* C2 Cr3 Ge2 Ta1 (P3m1, no. 156): ML-DFT-r2SCAN volume magnetization μ0M 0.017 T
* As2 Cs1 In1 Rb2 (Ibam, no. 72): ML-DFT-r2SCAN polaronic electron mass 0.185 m_e
* Ir1 Si1 Ti1 (Pnma, no. 62): ML-DFT-r2SCAN electronic DOS at the Fermi energy 0.698 per eV per atom
* 70.9ZnO·14.3La₂O₃·14.9MgO glass: ML-r²SCAN+rVV10 (remark: a learned potential made the glass) mean bond length 2.151 angstrom
* Cu2 Mg1 Rh2 Y1 Zr6 (P4/nmm, no. 129): ML-DFT-r2SCAN interband contribution to ε2 at 0.5 eV 74
* Br1 Ca2 N1 (R-3m, no. 166): ML-r²SCAN+SOC SOC-corrected r2SCAN band gap 2.71 eV
* La2ScNiFe2Sn3 (Amm2): ML-DFT-r2SCAN energy width ΔE of the hyperbolic window 0.000 eV
* Ba1 Ir3 La4 Mg2 Zr2 (P4/mmm, no. 123): ML-DFT-r2SCAN unscreened intraband plasma energy 2.70 eV
* Nd6 S4 Se6 Sn1 (P2/c, no. 13): ML-r²SCAN+rVV10 shifted to the HSE06 gap Δn at 589 nm 0.144
* Au3 Bi4 Mg3 (I-43d, no. 220): ML-r²SCAN+rVV10 reflectivity for light of wavelength 633 nm 61.6 %
* Au1 Mn2 Pt5 (P4/mmm, no. 123): ML-DFT-r2SCAN energy of cohesion 5.19 eV per atom
* C₄H₁₂CoN₂O₆S₂ (P2₁/c, no. 14): ML-r²SCAN+rVV10 splitting between the lowest CB and the next like-spin CB 0.01 eV